Estimated by a model fitted to DFT

When a film of tetragonal zirconium monosulfide (001) on cubic rhodium(111) is calculated with ML-predicted r²SCAN+rVV10, the work of separation is 2.55 J m-2.

We ran ML-predicted r²SCAN+rVV10 on cerium(001) on polar orthorhombic hafnia-type hafnium oxide (100) (remark: this method failed a lab check: a work of adhesion's change between two substrates) and found that its work of separation is 1.92 J m-2.

When Fm-3m Ni(110) on Cmc21 Si2N2O(100) is calculated with ML-predicted r²SCAN+rVV10 (remark: this method failed a lab check: work of separation), the work of separation is 2.39 J m-2.

When a film of cubic lanthanum dihydride (111) on cubic CuAu₃(100) is calculated with ML-predicted r²SCAN+rVV10, the work of separation is 2.37 J m-2.

We ran ML-predicted r²SCAN+rVV10 on a film of tetragonal lanthanum oxyfluoride (001) on cubic ruthenium disulfide (100) and found that its work of separation is 1.28 J m-2.

When a film of hexagonal zinc sulfide (0001)A on hexagonal silicon nitride (0001) is calculated with ML-predicted r²SCAN+rVV10, the work of separation is 1.27 J m-2.

When a film of cubic YNiSb(100) on cubic rubidium calcium fluoride (100) is calculated with ML-predicted r²SCAN+rVV10, the work of separation is 0.88 J m-2.

When a film of tetragonal niobium phosphide (001) on cubic ScPd₃(110) is calculated with ML-predicted r²SCAN+rVV10, the work of separation is 3.89 J m-2.

We ran ML-predicted r²SCAN+rVV10 on a film of tetragonal TiGa₃(112) on tetragonal pentaniobium trisilicide (100) and found that its work of separation is 3.93 J m-2.

We ran ML-predicted r²SCAN+rVV10 on a film of tetragonal Nb₄N₅(001) on tetragonal dizirconium silicide (001) and found that its work of separation is 3.86 J m-2.

We ran ML-predicted r²SCAN+rVV10 on chromium(110) on polar orthorhombic hafnia-type hafnium oxide (210) (remark: this method failed a lab check: a work of adhesion's change between two substrates) and found that its work of separation is 1.74 J m-2.

We ran ML-predicted r²SCAN+rVV10 on a film of trigonal MgBe₂N₂(0001) on monoclinic scandium niobate (010) and found that its work of separation is 0.89 J m-2.